Estimates only: a machine-learned model predicted what each named method would give, and no value below is a calculation or measurement. Some random noise has been added.

In the case of Cr(110) deposited over boron impurities at 1.1e15 cm⁻² on NaF(001) (remark: not checked against measurements), the impurity-modified work of separation from ML-r2SCAN is 0.22 J/m^2.
Within the ML-r2SCAN approximation, the relaxed separation work for an overlayer of W(110) on rock salt-structured TaN(110) with phosphorus at a coverage of 2/3 ML at the buried interface (remark: not checked against measurements) takes the value 2.6 J/m^2.
The short answer is that the ML-r2SCAN+rVV10 relaxed work of adhesion for Ni(001) on rock salt-structured TaN(001) with 12.5 atoms/nm² of sulfur trapped beneath the film (remark: this method has passed no lab check, and failed one on pairs that react) is about 1.6 J/m^2.
For the relaxed work of adhesion for Pt(001) bonded to SrMoO$_{4}$(112) with fluorine at a dose of 1.2e15 cm^-2 in between (remark: this method failed a lab check: a work of adhesion's change between two substrates), the ML-r2SCAN+rVV10 value is 1.0 J/m^2.
Entry for TiAl(101)/ZrO2-ended BaZrO$_{3}$(001) with a sheet density of 1.3e15 fluorine atoms per cm² between film and substrate (remark: not checked against measurements): ML-r2SCAN relaxed adhesion energy (work per area to split the interface, minimized over which surface keeps the impurity) = 0.7 J/m^2.
System: CoAl(110) deposited over 9.0 atoms of boron per square nanometre on WSi-ended W$_{5}$Si$_{3}$(110) (remark: not checked against measurements); functional: ML-r2SCAN; relaxed work of adhesion: 3.4 J/m^2.
Estimated relaxed separation work (lower of the values for leaving the impurity on the film or on the substrate) for LiTaO$_{3}$(10$\bar{1}$0) coated with Cu(111), with sulfur at a dose of 2.8e14 cm^-2 at the boundary (remark: not checked against measurements) (ML-r2SCAN): about 0.29 J/m^2.
We report the ML-r2SCAN relaxed separation work (lower of the values for leaving the impurity on the film or on the substrate) for Ni(111) bonded to RuO$_{2}$(100) with an amount of oxygen equivalent to 1/3 ML in between (remark: not checked against measurements) as 1.67 J/m^2.
In ML-r2SCAN, the relaxed interfacial work of separation associated with an overlayer of Rh(111) on LaAlO$_{3}$(10$\bar{1}$0) with 7.9 atoms of nitrogen per square nanometre at the buried interface (remark: not checked against measurements) is 0.60 J/m^2.
Our ML-r2SCAN estimate of the film-substrate work of separation (including relaxation, with the impurity remaining on the surface where it is more stable) for the Au(001)/rutile-structured GeO$_{2}$(100) interface after the addition of a sheet density of 7.9e14 sulfur atoms per cm² (remark: not checked against measurements) is 0.0 J/m^2.
Our ML-r2SCAN estimate of the work of adhesion (energy per area to part the interface into relaxed surfaces, leaving the impurity where the energy is lower) for MoB(110) covered first with chlorine at a coverage of 0.83 ML and then with NiAl(110) (remark: not checked against measurements) is 1.0 J/m^2.
